Machine-learning estimates, not calculations

## HfO2 (Pca21), C on Hf's site next to Sn on Hf's site
ML-HSE06 results
association energy for (C_Hf-Sn_Hf)[0] formed from C_Hf[0] + Sn_Hf[0] (isolated defects minus complex): 0.54 eV